ScCu2Sn2 (I4/mmm, #139) by ML-r2SCAN meta-GGA => modulus of rigidity 25.1 GPa
amorphous Si53Ga47 oxynitride with 16% N by ML-r²SCAN+rVV10 (remark: a learned potential made the glass) => Young's modulus 95 GPa
amorphous SiO2/HfO2 with an oxide layer of 75% In and 25% Sn by ML-r2SCAN meta-GGA (remark: a learned potential made the glass; this method failed a lab check; the HfO2 is largely crystalline) => Vt shift -0.126 V
Pnma Ru2Si(001) on R-3c GaBO3(10-14) by ML-r²SCAN+rVV10 with HSE06 band edges (remark: this method failed a lab check) => ΦBn 2.00 eV
HgI2 (001) (P4_2/nmc)/BaS3 (001) (P-42_1m) heterointerface by ML-r²SCAN+rVV10 with HSE06 band edges => band offset VBM(HgI2) − VBM(BaS3) 0.10 eV
(101) CsScBi2Se5 surface (Pnma, #62) by ML-r²SCAN+rVV10 => E_surf 0.40 J m⁻²
La5CTe4 (I4/mmm, #139) by ML-r²SCAN+rVV10 => plasma energy ħω_p 3.11 eV
BaZrxTi1−xO3 (x = 0.75)/NaSbO3 heterostructure, coherently strained to (001)-oriented SrZr0.25Hf0.75O3 by an ML model of a dielectric-dependent hybrid + SOC (remark: this method failed a lab check) => band offset CBM(NaSbO3) − CBM(BaZr0.75Ti0.25O3) -2.10 eV
KZnScBr6 (P-31c, #163) by ML-r²SCAN+rVV10 => hole effective mass mp* 5.3 mₑ
CsHf6CI14 (Cmce, #64) by ML-HSE06 hybrid DFT => estimated VBM–CBM gap 0.55 eV
K2Y4C6Te5 (P-3m1, #164) by ML-r²SCAN+rVV10 => formation energy from the elements -1.02 eV/atom
NaSn(HNbO4)F (P2_1/c, #14) by ML-r²SCAN+rVV10 => formation energy from the elements -2.30 eV/atom
InxAl1−xN (x = 0.25)/AlN heterostructure, coherently strained to (10−10)-oriented GaN by ML-HSE06 + SOC (remark: this method failed a lab check) => band offset VBM(In0.25Al0.75N) − VBM(AlN) 0.37 eV
CsPbPS4 (Pnma, #62) by ML-r2SCAN meta-GGA => r2SCAN high-frequency relative permittivity 4.88
Cs12ZnBi7PO16 (P-1, #2), As substitutional on P (As_{P}), Δμ at the growth limit of lowest defect ΔHf by ML-r²SCAN with HSE06 band edges (remark: further charges may be stable) => formation energy with the Fermi level at midgap -0.09 eV
a-In40Se50Te10 by ML-r²SCAN with HSE06's shift (remark: a learned potential made the glass; this method failed a lab check) => estimated Tauc gap 1.09 eV